Machine-learning estimates for materials that may not exist (not simulated directly)

With ML-r2SCAN+rVV10, we obtain for amorphous Bi₀.₇₁Zr₀.₂₃Sc₀.₀₆O₁.₆₁₅ (remark: a learned potential made the glass) a formation energy of -2.05 eV/atom.
With ML-r2SCAN+rVV10, we obtain for amorphous Al₁₆Ge₂₅Sr₅₉ (remark: a learned potential made the glass) a formation energy of -0.32 eV/atom.
Calculations on amorphous C₂₇H₃₇P₃₆ (1.297 g/cc) with ML-r2SCAN+rVV10 (remark: a learned potential made the glass) yield a formation energy of 0.07 eV/atom.
With ML-r2SCAN+rVV10, we obtain for amorphous Ta$_{18.5}$Hf$_{11.8}$O$_{69.7}$ (remark: a learned potential made the glass) a formation energy of -3.27 eV/atom.
Calculations on amorphous Te₄₈Y₁₆Zr₃₆ with ML-r2SCAN+rVV10 (remark: a learned potential made the glass) yield a formation energy of -0.86 eV/atom.
With ML-r2SCAN+rVV10, we obtain for amorphous Nb₀.₈₃Sc₀.₁Ge₀.₀₇O₂.₃₆₅ (remark: a learned potential made the glass) a formation energy of -2.86 eV/atom.
Calculations on amorphous Al₁₇Fe₆₂Mo₁₁Ta₁₀ with ML-DFT-r2SCAN (remark: a learned potential made the glass) yield a formation energy of 0.09 eV/atom.
Calculations on amorphous Hf₀.₅₄Al₀.₂₄Ta₀.₂₂O₁.₉₉ with ML-r2SCAN+rVV10 (remark: a learned potential made the glass) yield a formation energy of -3.45 eV/atom.
With ML-r2SCAN+rVV10, we obtain for amorphous Hf40Zr25Al21Mg14 oxide (remark: a learned potential made the glass) a formation energy of -3.53 eV/atom.
Calculations on amorphous Zr₀.₆Te₀.₂₅Nb₀.₁₅O₂.₀₇₅ with ML-r2SCAN+rVV10 (remark: a learned potential made the glass) yield a formation energy of -2.89 eV/atom.
Calculations on amorphous TaSiBaOxNy (Ta:Si:Ba = 48:30:22, O:N = 94:6) with ML-r2SCAN+rVV10 (remark: a learned potential made the glass) yield a formation energy of -3.01 eV/atom.
Calculations on amorphous P₀.₈₄Ga₀.₀₉Al₀.₀₇O₂.₃₄ with ML-r2SCAN+rVV10 (remark: a learned potential made the glass) yield a formation energy of -2.33 eV/atom.